Values estimated by a neural network for known or invented materials (not calculations):

When CsCu₂F₁₄Na₃Th [P2₁/c, No. 14] is calculated with ML-hybrid DFT (HSE06), the predicted bandgap energy is 3.32 eV.

When AgF₂ [Cmce, No. 64] is calculated with ML-PBEsol+U (remark: without LO-TO splitting), the top zone-centre optical mode is 439 cm-1.

We ran ML-r²SCAN+U on Ga₂NiO₆Sn [R3, No. 146] (remark: without LO-TO splitting) and found that its top zone-centre optical mode is 683 cm-1.

When Ga₂LaO₆Y [P4/mmm, No. 123] is calculated with ML-r²SCANh, the enthalpy of formation is -2.93 eV atom⁻¹.

We ran ML-DFT (r2SCAN) on melt-quenched amorphous (SrO)₀.₆(SiO₂)₀.₂₈(ZnO)₀.₁₂ (remark: a learned potential made the glass) and found that its static relative permittivity εr is 11.3.

We ran ML-hybrid DFT (HSE06) on H₂₈O₁₈P₁₄S₂Ti₄V₂ [P1̄, No. 2] and found that its predicted bandgap energy is 2.38 eV.

We ran ML-HSE06+SOC on an InP/In₀.₁₈₇₅Al₀.₅₆₂₅Ga₀.₂₅As₀.₃₇₅Sb₀.₆₂₅ heterostructure, strained to GaAs₀.₆₂₅Sb₀.₃₇₅ (110) (remark: this method failed a lab check) and found that its valence band lineup (InP measured from In₀.₁₈₇₅Al₀.₅₆₂₅Ga₀.₂₅As₀.₃₇₅Sb₀.₆₂₅) is -0.85 eV.

When the CoZn₁₃/AlGaAs₂(001) metal-semiconductor junction is calculated with ML-r²SCAN with HSE06 band edges (remark: this method failed a lab check), the Schottky barrier to the conduction band is 0.97 eV.

We ran ML-hybrid DFT (HSE06) on MgO₆TeZr [P312, No. 149] and found that its predicted bandgap energy is 4.45 eV.

When AuNSSi [I4/mmm, No. 139] is calculated with ML-DFT-PBEsol, the rigidity modulus is 33.0 GPa.

We ran ML-DFT (r2SCAN) on the (022̄1) face of In₃ScY₄ [R3̄m, No. 166] and found that its workfunction is 3.32 eV.

We ran ML-DFT (r2SCAN) on the (1110) face of AlGaGeTi [I4̄m2, No. 119] and found that its workfunction is 4.25 eV.

When the (110) face of AlO [P4₁2₁2, No. 92] (from the bulk band edges) is calculated with ML-hybrid DFT (HSE06), the ionization potential (IP) is 5.91 eV.

We ran ML-r²SCAN+rVV10 with HSE06 band edges on a film of Ta(110) on MgAl₂O₄(001) and found that its Schottky barrier to the conduction band is 2.70 eV.

When BaPbBi4Nb4O18 [Amm2] is calculated with ML-DFT (r2SCAN) (remark: without LO-TO splitting), the top zone-centre optical mode is 871 cm-1.

When amorphous Ge22P69Si9 is calculated with ML-r²SCAN+rVV10 (remark: a learned potential made the glass), the density is 3.24 g/cm^3.